Surrogate-model predictions

ML-estimated r2SCAN+rVV10 predicts that WN(0001) [P-6m2]/Pa(110) [I4/mmm] has a separation work of 5.8 J m-2.
ML-estimated r2SCAN+rVV10 gives IrGe(001) [Pnma]/WN(10-10) [P-6m2] a separation work of 1.3 J m-2.
ML-estimated r2SCAN+rVV10 predicts that TaAs2(10-1) [C2/m]/NbAs2(20-1) [C2/m] has a separation work of 1.4 J m-2.
ML-estimated r2SCAN+rVV10 predicts that Mo3Ga(110) [Pm-3n]/BaO(100) [Fm-3m] (remark: this method failed a lab check: work of separation) has a separation work of 1.8 J m-2.
ML-estimated r2SCAN+rVV10 predicts that ScVO4(101) [I41/amd]/AlAs(110) [F-43m] has a separation work of 0.8 J m-2.
ML-estimated r2SCAN+rVV10 predicts that ZnGa2O4(100) [Fd-3m]/ThCl4(001) [I41/amd] has a separation work of 1.1 J m-2.
ML-estimated r2SCAN+rVV10 gives NbIr3(110) [Pm-3m]/GaAs(100) [F-43m] (remark: this method failed a lab check: work of separation) a separation work of 3.3 J m-2.
ML-estimated r2SCAN+rVV10 gives LaAsTe(001) [Pnma]/4H SiC(11-20) a separation work of 1.2 J m-2.
ML-estimated r2SCAN+rVV10 gives YSi2(10-10) [P6/mmm]/Sr3Ti2O7(001) [I4/mmm] (remark: this method failed a lab check: work of separation) a separation work of 1.4 J m-2.
ML-estimated r2SCAN+rVV10 predicts that NbRh3(100) [Pm-3m]/CaTiO3(100) [Pnma] (remark: this method failed a lab check: work of separation) has a separation work of 2 J m-2.
ML-estimated r2SCAN+rVV10 gives Fm-3m ZrB12(111) on Pnma BaCO3(100) (remark: this method failed a lab check: work of separation) a separation work of 0.9 J m-2.
ML-estimated r2SCAN+rVV10 gives NbRu(111) [P4/mmm]/Si(100) [Fd-3m] (remark: this method failed a lab check: work of separation) a separation work of 4.5 J m-2.
ML-estimated r2SCAN+rVV10 gives BaPd(010) [Cmcm]/GeTe(110) [Fm-3m] (remark: this method failed a lab check: work of separation) a separation work of 1.1 J m-2.
ML-estimated r2SCAN+rVV10 gives YAg(100) [Pm-3m]/CaCl2(100) [Pnnm] (remark: this method failed a lab check: work of separation) a separation work of 0.6 J m-2.
ML-estimated r2SCAN+rVV10 predicts that Fm-3m CoSi2(110) on Fd-3m LuRh2(111) has a separation work of 4.3 J m-2.
ML-estimated r2SCAN+rVV10 gives LaSn3(110) [Pm-3m]/ZnO2H2(001) [P212121] (remark: this method failed a lab check: work of separation) a separation work of 1.2 J m-2.
ML-estimated r2SCAN+rVV10 predicts that the CuZn(110)–SrO(001) (rock salt type) interface (remark: this method failed a lab check: a work of adhesion's change between two substrates) has an ideal work of separation (W_sep) of 0.9 J m-2.
ML-estimated r2SCAN+rVV10 gives P63/mmc TaS2(0001) on P-3m1 Cs2PtC2(10-10) (remark: this method failed a lab check: work of separation) a separation work of 0.7 J m-2.
ML-estimated r2SCAN+rVV10 gives CoAl(110) on WO2(100) (tugarinovite structure) (remark: this method has passed no lab check, and failed one on pairs that react) an ideal work of separation (W_sep) of 2.2 J m-2.
ML-estimated r2SCAN+rVV10 predicts that Ni2In3(10-10) [P-3m1]/BaO2(110) [I4/mmm] (remark: this method failed a lab check: work of separation) has a separation work of 0.7 J m-2.
ML-estimated r2SCAN+rVV10 gives HfSiS(001) [P4/nmm]/TaN(100) [Fm-3m] a separation work of 1.2 J m-2.
ML-estimated r2SCAN+rVV10 gives TbAs(100) [Fm-3m]/GeTe(11-20) [R3m] (remark: this method failed a lab check: work of separation) a separation work of 0.6 J m-2.
ML-estimated r2SCAN+rVV10 predicts that P-6m2 WC(11-20) on P63/mmc WSe2(0001) (remark: this method failed a lab check: work of separation) has a separation work of 1 J m-2.
ML-estimated r2SCAN+rVV10 gives ZrSi2(010) [Cmcm]/RbHoS2(10-14) [R-3m] (remark: this method failed a lab check: work of separation) a separation work of 1.2 J m-2.